Machine-learning estimates, not calculations

quartz (silicon dioxide) in P3_221, no. 154, complex formed by C substituting for Si and P substituting for O
functional: estimated hybrid DFT (HSE06)
remark: shallow levels aren't counted
(+3/+2) CTL above the VBM: 0.74 eV

molybdenite (molybdenum(IV) sulfide) in P6_3/mmc, no. 194, complex formed by Ta substituting for Mo and Zr substituting for Mo
functional: ML-predicted hybrid DFT (HSE06)
remark: shallow levels aren't counted
(-1/-2) CTL above the VBM: 0.2 eV

rutile titania in P4_2/mnm, no. 136, complex formed by Al substituting for Ti and Mo substituting for Ti
functional: ML-hybrid DFT (HSE06)
remark: shallow levels aren't counted
(+1/0) CTL above the VBM: 2.36 eV

monoclinic zirconium oxide in P2_1/c, no. 14, complex formed by Cl substituting for O and Sb substituting for Zr
functional: surrogate hybrid DFT (HSE06)
remark: shallow levels aren't counted
(+4/+2) CTL above the VBM: 0.24 eV